Estimated by a model fitted to DFT

hexagonal La2O3, first-neighbour pair formed by C at an interstitial site and P on the La sublattice; surrogate HSE06; binding energy (attraction positive) for P_La(+2) + C_i(+2) → P_La–C_i(+4): 1.65 eV
InGaZnO4 (space group P2/m), Si on O's site next to interstitial N, an ordered alloy; estimated HSE06; complex binding energy, Si_O(0) + N_i(0) → Si_O–N_i(0): 1.64 eV
4H-SiC, N_Si-H_i pair; ML-predicted HSE06; binding energy of the -1 complex: 1.4 eV
anatase TiO2 (space group I41/amd), Nb on the Ti site paired with a Li atom at an interstitial site; estimated HSE06; Fermi-level-dependent binding energy at mid-gap: -0.12 eV
Si-I, substitutional Ge on the Si sublattice beside Ag replacing a Si atom; estimated HSE06; complex binding energy, Ag_Si(0) + Ge_Si(0) → Ag_Si–Ge_Si(0): 0.11 eV
monoclinic HfO2, 1NN complex of Sc on the Hf sublattice with Cd at a site normally held by Hf; ML-HSE06; neutral binding energy: 0.74 eV
c-BAs, complex of Li at a B site and an extra, interstitial H atom; estimated HSE06; binding energy (positive if they attract) (Li_B(-1) + H_i(+1) → Li_B–H_i(0)): 1.77 eV
wurtzite ZnO, Al on Zn's site next to interstitial Cr; ML-estimated HSE06; neutral-state association energy: -0.02 eV
wurtzite AlN (space group P63mc), Y replacing an Al atom beside Sn substituting for Al; ML-estimated HSE06; Fermi-level-dependent binding energy at the valence band's top: -0.13 eV
sphalerite ZnSe, complex of an extra, interstitial Ni atom and a Ni_i interstitial; ML-estimated HSE06; binding energy, neutral complex from neutral partners: 0.26 eV
molybdenite (MoS2) (space group P63/mmc), Mo at an interstitial site adjacent to the Sr-on-Mo substitution; ML-estimated HSE06; equilibrium binding energy at the valence band's top: 1.24 eV
α-Al2O3 (space group R-3c), Li_Al-Ti_Al pair; surrogate HSE06; charge-conserving binding energy for Li_Al(-2) + Ti_Al(0) → Li_Al–Ti_Al(-2): 0.21 eV
α-quartz SiO2, Sn occupying one Si site next to Y occupying one Si site; ML-HSE06; binding energy (positive if they attract) (between neutral defects): 0.27 eV
hexagonal GaN, Li_Ga substitution next to interstitial Na; ML-estimated HSE06; binding energy associated with Li_Ga(0) + Na_i(+1) → Li_Ga–Na_i(+1): 0.62 eV
β-Ga2O3, Cu_Ga-H_i complex; estimated HSE06; binding energy (positive if they attract) (Fermi level at the conduction band's bottom): 1.46 eV
zinc-blende GaAs, one Zn atom in place of a host Ga atom with Li substituting for Ga as its nearest neighbour; ML-predicted HSE06; binding energy (positive if they attract) (Li_Ga(0) + Zn_Ga(-1) → Li_Ga–Zn_Ga(-1)): 0.12 eV
monoclinic ZrO2, As substituting for O paired with an extra, interstitial H atom; estimated HSE06; pair binding energy at total charge +2: 0.53 eV
rutile SnO2, W substituting for Sn in the first coordination shell of the F_O substitutional defect; ML-predicted HSE06; binding energy associated with F_O(+1) + W_Sn(0) → F_O–W_Sn(+1): 0.16 eV
diamond-cubic Ge, Sb substituting for Ge next to an interstitial Li atom; ML-HSE06; stabilization energy of the pair in Sb_Ge(+1) + Li_i(+1) + 2 e⁻ → Sb_Ge–Li_i(0): -0.08 eV
fluorite CaF2, nearest-neighbour configuration of N substituting for F and interstitial Ni; estimated HSE06; binding energy of the pair in charge state -1: 1.94 eV
hafnon, HfSiO4, nearest-neighbour configuration of Ge occupying one Hf site and one As atom in place of a host Si atom; ML-estimated HSE06; binding energy for As_Si(-1) + Ge_Hf(0) → As_Si–Ge_Hf(-1): 0.74 eV
MgO (space group Fm-3m), Ga_Mg-N_i complex; ML-HSE06; binding energy (positive if they attract) (Ga_Mg(-1) + N_i(-1) → Ga_Mg–N_i(-2)): 0.26 eV
sinoite (Si2N2O), In on Si's site next to Zr on Si's site; ML-estimated HSE06; binding energy when E_F lies at mid-gap: -0.02 eV
HfZrO4 (space group Pc), Si_Hf-Zn_Zr pair, an ordered alloy; surrogate HSE06; reaction energy gain for Si_Hf(+1) + Zn_Zr(0) → Si_Hf–Zn_Zr(+1): 0.95 eV
cubic GaP, nearest-neighbour configuration of C at a site normally held by Ga and interstitial Ni; ML-HSE06; binding energy (attraction positive) for C_Ga(+1) + Ni_i(0) → C_Ga–Ni_i(+1): 0.54 eV
bulk 2H-WS2, C on S's site next to F on S's site; ML-HSE06; pair binding energy at total charge -1: 0.94 eV
rutile GeO2 (space group P42/mnm), Mg_Ge-Cl_i pair; surrogate HSE06; binding energy (positive if they attract) (Mg_Ge(0) + Cl_i(+1) → Mg_Ge–Cl_i(+1)): 1.69 eV
bulk hexagonal BN, Co_i-N_i complex; estimated HSE06; binding energy for Co_i(0) + N_i(-2) → Co_i–N_i(-2): 3.75 eV
bixbyite Y2O3, Ca on Y's site next to interstitial C; ML-estimated HSE06; binding energy (attraction positive) for Ca_Y(-1) + C_i(+1) → Ca_Y–C_i(0): 0.64 eV
ceria (CeO2) (space group Fm-3m), Mg_Ce-Se_O complex; ML-predicted HSE06; charge-conserving binding energy for Mg_Ce(0) + Se_O(+6) → Mg_Ce–Se_O(+6): 2.97 eV